For Er0.35Ca0.65MnO3, the room-temperature ML-estimated atomic volume is 11.2 Å³/atom.